About these data: all values are estimated by a machine-learned model of the named method and are neither calculated nor measured. Some random noise has been added.

The ML-estimated r2SCAN functional places the energy of segregation (dopant at the optimal interface site minus dopant in the semiconductor) for substitutional Mg located at the SiGe(001)/YGe boundary (remark: an idealized interface) at -1.18 eV.
Our ML-estimated r2SCAN estimate of the segregation energy (final minus initial energy as the dopant leaves the semiconductor interior for the best interface site) for amorphous HfO2 on Si(001) with a single Au interstitial at the interface (remark: an idealized interface; a learned potential made the glass) is about -1.0 eV.
For a system consisting of one Zn atom in an interstitial position at the interface of Ge(110) with an overlayer of Ni3Si (remark: an idealized interface), the ML-estimated r2SCAN dopant segregation energy is -2.3 eV.
Property: segregation energy (energy change on moving the dopant from inside the semiconductor to its most stable interface site); system: an extra Co atom between lattice sites at the buried interface of amorphous Ga0.9Al0.1O1.5-covered Si(001) (remark: an idealized interface; a learned potential made the glass); ML-estimated r2SCAN value: about -0.7 eV.
The value we adopt for the ML-estimated r2SCAN dopant segregation energy (positive if the dopant prefers the semiconductor interior to every interface site) of TiB2 (AlB2 type) on Si(111) with C at a site normally held by Si at the interface (remark: an idealized interface) is -0.8 eV.
Density functional theory with ML-estimated r2SCAN puts the interface segregation energy (lowest-energy interface site minus semiconductor bulk site) for one Nb atom in an interstitial position placed at the GdSi2-on-Ge(111) interface (remark: an idealized interface) at -2.48 eV.
Entry for a single Fe interstitial at the junction of Hf5Ge3 and Si(110) (remark: an idealized interface): ML-estimated r2SCAN interface segregation energy = -3.0 eV.
[ML-estimated r2SCAN] The dopant segregation energy (positive if the dopant prefers the semiconductor interior to every interface site) for interstitial Pt sitting between the ZrPt3 film and the Si(111) surface (remark: an idealized interface) is -2.11 eV.
In the ML-estimated r2SCAN description of an extra Cu atom between lattice sites at an interface site in the Mg/Si(111) stack (remark: an idealized interface), the interface segregation energy (lowest-energy interface site minus semiconductor bulk site) is about -1.5 eV.
With exchange and correlation described by ML-estimated r2SCAN, the segregation energy (dopant energy at the best interface site minus that inside the semiconductor) for the O interstitial at the plane of contact between ScZn (relaxed from COD 1527719) and Si(001) (remark: an idealized interface) is -1.4 eV.
Applied to a single Zr interstitial at the ZrGa/Si(110) interface (remark: an idealized interface), ML-estimated r2SCAN gives the segregation energy (dopant energy at the best interface site minus that inside the semiconductor) as -2.16 eV.
Evaluating the segregation energy (dopant energy at the best interface site minus that inside the semiconductor) for the Mo_i defect where ZrGe2 meets SiGe(110) (remark: an idealized interface) with ML-estimated r2SCAN gives -2.09 eV.
ML-estimated r2SCAN | the Yb (fcc)/Si(110) heterointerface hosting an extra Pd atom between lattice sites (remark: an idealized interface) | dopant segregation energy (positive if the dopant prefers the semiconductor interior to every interface site) | about -2.8 eV
